Properties predicted by machine learning for known or invented materials (not first-principles results)

With ML-r2SCAN+rVV10, we obtain for a (100)-oriented surface of SrPdSi [#198] an electron work function of 3.3 eV.
With ML-r2SCAN+rVV10, we obtain for amorphous Pb0.61Al0.3Y0.09O1.195 (remark: a learned potential made the glass) an E-modulus of 45 GPa.
Calculations on a (20-1)-oriented surface of Ga2Ti2O7 [#12] with ML-DFT-r2SCAN yield an ionisation energy of 7.8 eV.
Calculations on As_i diffusion in MgAs2O6 [#193] (ion charge: 2, path: the easiest) with ML-HSE06 on a learned potential's paths yield an activation energy for migration of 1.5 eV.
Calculations on the Ga0.8125In0.1875Sb–GaSb0.8125As0.1875 heterointerface on GaSb(001) with ML-HSE06 with spin–orbit coupling (remark: this method failed a lab check) yield a valence-band offset (In0.1875Ga0.8125Sb minus GaAs0.1875Sb0.8125) of 0.1 eV.
With ML-DFT-r2SCAN, we obtain for Pa2GeO6 [#2] a predicted bandgap energy of 1.8 eV.
With ML-r2SCAN+rVV10 with HSE06 band edges, we obtain for an AlN(0001)A [P63mc]/Xe(100) [Fm-3m] heterostructure a valence-band offset (AlN minus Xe) of 1.3 eV.
With ML-r2SCAN+rVV10, we obtain for Cs4K4Na6ZnI16 [P-1] a shear modulus of 6 GPa.
Calculations on a Ni(100) [Fm-3m] contact to CdS(110) [F-43m] with ML-r2SCAN+rVV10 with HSE06 band edges (remark: this method failed a lab check) yield an n-type SBH of -0.1 eV.
With ML-r2SCAN+rVV10 with HSE06 band edges, we obtain for a BaO(100) [Fm-3m]/TlInSe2(211) [I4/mcm] heterostructure a valence-band offset (BaO minus TlInSe2) of -0.9 eV.
With ML-r2SCAN with HSE06 band edges, we obtain for the point defect N_S in CdZn2S3 [#9] (growth conditions most conducive to defect formation) (remark: further charges may be stable) a defect formation energy with E_F halfway between the VBM and CBM of 2.3 eV.
Calculations on largely disordered Ni3Hf on amorphous HfSiO4 with ML-DFT-r2SCAN (remark: a learned potential made the glass) yield an unrelaxed interfacial separation energy per unit area of 2.6 J/m^2.
With ML-r2SCAN+rVV10 with HSE06 band edges, we obtain for the point defect V_S in Ba6Ca2Te3SeS4 [#129] (growth conditions most conducive to defect formation) (remark: further charges may be stable) a defect formation energy with E_F halfway between the VBM and CBM of -0.5 eV.
Calculations on BaHf0.75Ti0.25O3/K0.5Na0.5Ta0.25Nb0.75O3 on SrTiO3(001) with an ML model of a dielectric-dependent hybrid with spin–orbit coupling (remark: this method failed a lab check) yield a conduction-band offset (K0.5Na0.5Ta0.25Nb0.75O3 minus BaHf0.75Ti0.25O3) of -1.2 eV.
Calculations on a (11-21)-oriented surface of MgTe [#181] with ML-r2SCAN+rVV10 yield an ionisation energy of 5.6 eV.
With ML-DFT-r2SCAN, we obtain for Ag on AlGaN2(000-1) a specific interfacial energy of 2.2 J/m^2.
Calculations on Pb and S on each other's sites in Zr5Pb3S [P63/mcm] (charge: 0) with ML-r2SCAN+rVV10 yield a close anti-site pair energy of 2.0 eV.
Calculations on NaCN2H6 [#14] with ML-DFT-HSE06 yield a predicted bandgap energy of 4.6 eV.
With ML-DFT-r2SCAN, we obtain for a (131)-oriented surface of Ti4AgSn [#65] an electron work function of 4.2 eV.
With ML-DFT-r2SCAN, we obtain for a (20-25)-oriented surface of TlScTe2 [#166] an adsorption energy E_ads of H at the r2SCAN level of 0.8 eV.
With ML-evGW0, we obtain for Li3Si5B5S2 [#160] a predicted bandgap energy of 2.0 eV.
Calculations on a stack of two PdSbTe monolayers with ML-r2SCAN+rVV10 (remark: this method failed a lab check) yield a work of separation of 0.57 J/m^2.
With ML-r2SCAN and HSE06, we obtain for NaYb(BH4)4 [#15] an optical dielectric constant of 2.3.
With ML-DFT-HSE06, we obtain for a (100)-oriented surface of C12H13NO5 [#4] (from the bulk band edges) an ionisation energy of 6.1 eV.